Surrogate-model predictions

crystal	functional	remark	result
TiRu (111)/Ba2HfS4 (101) interface	ML-predicted r2SCAN+rVV10	this method failed a lab check: work of separation	work of separation per unit area 2.35 J/m2
CoSn2 (110)/CaCd2P2 (10-11) interface	ML-predicted r2SCAN+rVV10	this method failed a lab check: work of separation	work of separation per unit area 0.88 J/m2
NbB (010)/K (110) interface	ML-predicted r2SCAN+rVV10	-	work of separation per unit area 0.75 J/m2
MgTe (11-20)/Bi2Se3O10 (100) interface	ML-predicted r2SCAN+rVV10	-	work of separation per unit area 0.53 J/m2
Pt2Ge3 (100)/PrMg (110) interface	ML-predicted r2SCAN+rVV10	-	work of separation per unit area 2.9 J/m2
AlTi4N3 (0001)/Ba2Bi2O5 (100) interface	ML-predicted r2SCAN+rVV10	this method failed a lab check: work of separation	work of separation per unit area 2.52 J/m2
ScAlN2 (100) [wurtzite (11-20)]/MnF2 (101) interface	ML-predicted r2SCAN+rVV10	-	work of separation per unit area 2.57 J/m2
NiAl (110)/HfGeO4 (112) (scheelite structure)	ML-predicted r2SCAN+rVV10	this method failed a lab check: a work of adhesion's change between two substrates	interface separation energy 1.66 J/m2
HoRh (100)/PbS (100) interface	ML-predicted r2SCAN+rVV10	this method failed a lab check: work of separation	work of separation per unit area 2.33 J/m2
MoSi2 (101)/Ti3Al (10-10) interface	ML-predicted r2SCAN+rVV10	-	work of separation per unit area 4.11 J/m2
TiAl3 (001)/CaUO4 (01-12) interface	ML-predicted r2SCAN+rVV10	this method failed a lab check: work of separation	work of separation per unit area 2.2 J/m2
Ca3BiN (100)/Ba2ZnSb2 (010) interface	ML-predicted r2SCAN+rVV10	-	work of separation per unit area 0.75 J/m2
ScGe (010)/CdF2 (111) interface	ML-predicted r2SCAN+rVV10	this method failed a lab check: work of separation	work of separation per unit area 1.38 J/m2
ErMg (100)/LiZn (111) interface	ML-predicted r2SCAN+rVV10	-	work of separation per unit area 1.72 J/m2
R32 Ni3Se2(10-11) on Fm-3m Au(111)	ML-predicted r2SCAN+rVV10	-	work of separation per unit area 1.3 J/m2
Ir (001)/TiAl-ended Ti3AlC (111) (antiperovskite structure)	ML-predicted r2SCAN+rVV10	this method has passed no lab check, and failed one on pairs that react	interface separation energy 6.42 J/m2
R-3m Bi(0001) on P-3m1 SiTe2(0001)	ML-predicted r2SCAN+rVV10	-	work of separation per unit area 0.36 J/m2
YSb (100)/GaAs (110) interface	ML-predicted r2SCAN+rVV10	this method failed a lab check: work of separation	work of separation per unit area 0.5 J/m2
TaRu (101)/ZnSe (110) interface	ML-predicted r2SCAN+rVV10	this method failed a lab check: work of separation	work of separation per unit area 1.89 J/m2
I4/mmm In(001) on Fm-3m Pd(100)	ML-predicted r2SCAN+rVV10	-	work of separation per unit area 3.49 J/m2
BaZnO2 (10-10)/BaSiO3 (001) interface	ML-predicted r2SCAN+rVV10	-	work of separation per unit area 1.07 J/m2
BiTi8O7 (010)/Co2FeAl (100) interface	ML-predicted r2SCAN+rVV10	-	work of separation per unit area 3.29 J/m2
Ca2AsI (0001)/Cs2HgO2 (001) interface	ML-predicted r2SCAN+rVV10	-	work of separation per unit area 0.16 J/m2
P6/mmm NbB2(10-11) on Pnma TiB(210)	ML-predicted r2SCAN+rVV10	-	work of separation per unit area 3.77 J/m2
Mo(110) on Ti2N(101) (anti-rutile structure)	ML-predicted r2SCAN+rVV10	this method has passed no lab check, and failed one on pairs that react	interface separation energy 3.79 J/m2
Be(0001) on MgTiO3(0001) (ilmenite structure)	ML-predicted r2SCAN+rVV10	this method failed a lab check: a work of adhesion's change between two substrates	interface separation energy 0.59 J/m2
Ir (110)/SrRuO3 (010) interface	ML-predicted r2SCAN+rVV10	-	work of separation per unit area 3.7 J/m2
TiW (111) [bcc (111)]/CoGa (111) interface	ML-predicted r2SCAN+rVV10	-	work of separation per unit area 5.04 J/m2
ZrB12 (110)/Ca2ZnN2 (001) interface	ML-predicted r2SCAN+rVV10	this method failed a lab check: work of separation	work of separation per unit area 2.32 J/m2
SrHg (111)/NbTe4 (100) interface	ML-predicted r2SCAN+rVV10	-	work of separation per unit area 1.81 J/m2
NaErS2 (10-14)/KCl (100) interface	ML-predicted r2SCAN+rVV10	-	work of separation per unit area 0.34 J/m2
Ce (111)/Sr-ended SrZrO3 (010) (orthorhombic perovskite structure)	ML-predicted r2SCAN+rVV10	this method failed a lab check: a work of adhesion's change between two substrates	interface separation energy 1.34 J/m2